Properties predicted by machine learning for possibly hypothetical materials (not first-principles results):

Crystal & Theory & Remark & Formation energy [eV atom⁻¹] \\
\hline
amorphous Zn53In26Sb21 oxide & ML-r2SCAN+rVV10 & a learned potential made the glass & -1.66 \\